Surrogate-model predictions

ML-estimated HSE06 gives a complex of Te substituting for Si and S substituting for Si (Te_{Si}–S_{Si}) in 4H-SiC (P6₃mc) an association energy ((S_{Si}–Te_{Si})⁰ formed from S_{Si}⁰ + Te_{Si}⁰, energy cost of separating the pair) of 0.9 eV.